AgNbO3/KTaO3 on Ba0.5Pb0.5TiO3(001) by an ML model of a dielectric-dependent hybrid+SOC (remark: this method failed a lab check) → valence band lineup (AgNbO3 measured from KTaO3) 0.9 eV
(100) SnIr7 surface [Fm-3m] by ML-DFT (r2SCAN) → work function φ 5.0 eV
Li2Pt3P2 [P4/mmm], (001) surface by ML-DFT (r2SCAN) → work function φ 3.8 eV
crystalline Mo3NbC4/Al2O3 stack, with 7 O/nm² at the interface by ML-DFT (r2SCAN) (remark: a learned potential made the glass; this method failed a lab check) → metal gate effective work function 4.9 eV
Mg50N50 glass by ML-DFT (r2SCAN) (remark: a learned potential made the glass) → material density 2.8 g cm⁻³
W7Re7In8C15 [R-3m] by ML-r2SCAN, quasi-harmonic to first order → mean linear thermal expansion coefficient at 300 K from r2SCAN 6 ppm/K
Si34As35Se31 glass by ML-DFT (r2SCAN) (remark: a learned potential made the glass) → ε(0) 9
C3H16Bi2O8P2 [C2/c] by ML-r2SCAN+rVV10 → effective mass of electrons 1.9 m₀
SnLa16Ge3As8S3 [P4mm] by ML-r2SCAN+rVV10 → modulus of elasticity in shear 40 GPa
Zr4MgN5 [I4/m] by ML-r2SCAN, quasi-harmonic to first order → mean linear thermal expansion coefficient at 300 K from r2SCAN 7 ppm/K
Bi2Fr3Br9 [P-3m1] by ML-hybrid DFT (HSE06) → high-frequency dielectric constant ε_∞ 3.9
Pt6Si [C2/c] by ML-DFT (r2SCAN) → ρ(300 K) 21 uOhm cm
Bi8Ga16ZnTe2S33 [C2] by ML-DFT (r2SCAN) → K_0 28 GPa
53.8La2O3-46.2SiO2 glass (mol%) by ML-r2SCAN with HSE06's shift (remark: a learned potential made the glass; this method failed a lab check) → estimated optical gap E_opt from Tauc extrapolation 5.6 eV
1L MoSi2N4 contacted by TiS2 by ML-r2SCAN+rVV10 with HSE06 band edges (remark: this method failed a lab check) → electron injection barrier 1.9 eV
CdZnTe2 [P-4m2], interstitial Cd by ML-r2SCAN+rVV10 with HSE06 band edges (remark: further charges may be stable) → charge-state transition level (0/+) referenced to the VBM 1.4 eV